Machine-learning estimates, not calculations

With ML-estimated HSE06, we obtain for the nearest-neighbour pair of one Zn atom in place of a host Si atom and S substituting for O in α-quartz SiO2 (remark: shallow levels aren't counted) a 0/-1 thermodynamic level (from VBM) of 3.44 eV.

Calculations on a complex of arsenic at a gallium site and phosphorus on the oxygen site in β-Ga2O3 with surrogate HSE06 yield a binding energy for E_F pinned at mid-gap of 0.94 eV.

Calculations on substitutional Mg on the Ga sublattice next to a C atom at an interstitial site in wurtzite GaN with surrogate HSE06 yield a binding energy (attraction positive) for Mg_Ga(-1) + C_i(+1) → Mg_Ga–C_i(0) of 0.99 eV.

With ML-HSE06, we obtain for In substituting for Sn paired with Y replacing a Sn atom in α-SnO [P4/nmm] a binding energy when E_F lies at the valence band's top of 0.24 eV.

With surrogate HSE06, we obtain for an iron atom occupying a boron site paired with gallium substituting for boron in cubic BN a binding energy (positive if they attract) (Fermi level at the conduction band's bottom) of 0.06 eV.

With ML-r2SCAN, we obtain for substitutional H on the Ti sublattice diffusing with a Ti vacancy in TiSi2 [Fddd] (C54) an energy barrier for diffusion (excluding formation) of 2.57 eV.

With estimated HSE06, we obtain for Ge on La's site next to interstitial N in hexagonal La2O3 [P-3m1] (remark: shallow levels aren't counted) a (-2/-4) level measured from the valence band maximum of 4.69 eV.

With ML-predicted HSE06, we obtain for substitutional Li on the Si site directly beside Ga occupying one Si site in diamond cubic Si a binding energy for E_F pinned at the valence band's top of 1.31 eV.

Calculations on the Mn_i defect with F substituting for O as its nearest neighbour in rock-salt MgO with ML-estimated HSE06 (remark: shallow levels aren't counted) yield a transition level below conduction band (+1/0) of 1.19 eV.

With ML-estimated HSE06, we obtain for the O_i defect with Ga occupying one Ge site as its nearest neighbour in germanium a binding energy (positive if they attract) (Ga_Ge(-1) + O_i(0) → Ga_Ge–O_i(-1)) of 0.12 eV.

Calculations on a complex of substitutional Hf on the Ga sublattice and a missing Zn atom in InGaZnO4 [P2/m] (an ordered alloy) with surrogate HSE06 (remark: shallow levels aren't counted) yield a 0/-1 level below the conduction band minimum of 2.15 eV.

Calculations on Ti on the C site next to an extra, interstitial Fe atom in C [Fd-3m] with ML-HSE06 (remark: shallow levels aren't counted) yield a transition level above valence band (-1/-2) of 5.19 eV.